# A fitted model's guesses for materials that may not exist

SrZn$_{2}$As$_{2}$ [No. 164], at 300 K by ML-r2SCAN+rVV10 → median phonon lifetime (heat-carrying modes) 14.0 ps
Ta$_{2}$GaC (0001)/cubic La$_{2}$O$_{3}$ (110) by ML-r2SCAN+rVV10 → shortest interatomic distance across the interface 1.98 Å
Ba$_{2}$Ga$_{5}$Ni$_{4}$ [No. 69] by ML-r²SCAN → minimum plasma frequency 2.72 eV
BaCaSiS$_{4}$ [No. 11] by ML-r2SCAN+rVV10 → average phonon wavenumber 225 cm-1
YRbNiF6 [P-31c] by ML-r2SCAN+U shifted to the HSE06 gap → optical anisotropy Δn in the long-wavelength limit 0.0199
La2MgZn3In4 [P-4m2] by ML-r²SCAN → σ$_{abs}$/V for a small spherical nanoparticle in water at λ = 400–700 nm 13.3 μm²/μm³
Ba$_{2}$In$_{2}$Te$_{3}$ [No. 199] by ML-r2SCAN+rVV10 and r2SCAN → m$_{pol}$ (holes) 0.64 mₑ
Ca3Y4O9 [R3] by ML-r2SCAN and HSE06 → highest longitudinal piezoelectric charge constant d 6.1 pC/N
Cu3 Nd1 O12 Sn4 [Im-3], calculated at 300 K by ML-r2SCAN+U → κ$_{L}$ at 100 nm grain size 5.1 W m⁻¹ K⁻¹
Mg2VN3 [P-1], at 300 K by ML-r²SCAN → percent of heat-carrying phonon scattering due to four-phonon processes 4.95
Ba$_{10}$Ca$_{6}$YInTe$_{18}$ [No. 123] by ML-r2SCAN+rVV10 → average phonon wavenumber 93 cm-1
Ni$_{6}$GeSb [No. 25] by ML-r²SCAN → reflectance at 450 nm 43.2 %
Ag$_{2}$SnF$_{6}$ [No. 162] by ML-r2SCAN+SOC → k-linear conduction-band spin-splitting coefficient 0.0000 eV Å
Be$_{4}$WGe$_{5}$Sb$_{5}$ [No. 31] by ML-r²SCAN → Young modulus 127 GPa
PtAg$_{5}$Ga$_{4}$ [No. 123] by ML-r²SCAN → total DOS at the Fermi energy 0.307 per eV per atom
Sr$_{7}$Pd$_{17}$ [No. 215] by ML-GGA-PBEsol → mass density 8.67 g/cm³
Ba3La3Zr2Co2Au2 [Pmm2] by ML-r²SCAN → bulk modulus divided by modulus of rigidity 2.52
CdSnN$_{2}$(100) slab [No. 33], from the bulk band edges by ML-HSE → EA 4.89 eV
TaRhZn [P4/mmm] by ML-r²SCAN → reflectance at 450 nm 52.2 %
Ba$_{2}$Cu$_{4}$Sn$_{3}$As [No. 115] by ML-r²SCAN → density of states at the Fermi level 0.446 per eV per atom
ZnAuGa [No. 187] by ML-r²SCAN → real dielectric function ε$_{1}$(633 nm) -14.6
Ca$_{2}$BiFe$_{2}$GaO$_{8}$ [No. 6] by ML-r²SCAN → mass density 5.85 g/cm³
AgMgGaSe$_{3}$ [No. 6] by ML-HSE → normal-incidence reflectivity from ε$_{∞}$ 0.172
CaZn$_{2}$O$_{3}$ [No. 44] by ML-r2SCAN and r2SCAN+rVV10 → highest polar LO phonon frequency 617 cm-1